Approximate values from a learned model for real and hypothetical materials (not calculations)

formula	space group	case	method	remark	result
K2PtCl6	Fm-3m	(111) surface, from the bulk band edges	ML-r2SCAN+rVV10	-	ionization energy 7.00 eV
CaIrBe (201)	P4/nmm	-	ML-r2SCAN+rVV10	-	surface energy 1.10 J/m2
BaCa<sub>2</sub>LaGaSb<sub>4</sub>	Cm	-	ML-GW (G0W0@r2SCAN)	-	estimated band gap 0.47 eV
Ca<sub>2</sub>PaN<sub>3</sub>	C2/c	-	ML-r²SCAN	-	formation energy -1.67 eV/atom
InCrF<sub>4</sub>	P-3m1	-	ML-r2SCAN+U	-	mean electron effective mass 2.56 m_e
RuAsO4	P21/c	-	ML-r²SCAN	-	mean electron effective mass 3.4 m_e
Sc<sub>4</sub>BBi<sub>2</sub>	I4/mmm	-	ML-GGA-PBEsol	-	bulk modulus 70 GPa
gold in ruthenium at 500 K	-	-	ML-r²SCAN	-	free energy of segregation to grain boundaries -0.72 eV
Tl2BaThSe4	I-43d	Se vacancy, in the growth that favours it most	ML-r2SCAN+rVV10 with HSE06 band edges	further charges may be stable	formation energy with Fermi level in mid gap 2.21 eV
Mg3Ta3Bi2Rh3O18	C2/c	-	ML-r²SCAN	-	formation energy -2.22 eV/atom
NaAl<sub>11</sub>O<sub>17</sub>	R3m	temperature: 300	ML-r²SCAN	-	mean lattice thermal conductivity with one isotope of each element at 300 K by the Boltzmann equation in r2SCAN 8.3 W/(m K)
AlN (0001) contacted by Hf<sub>3</sub>Ge<sub>2</sub>	-	-	ML-r²SCAN	-	interface energy 2.13 J/m²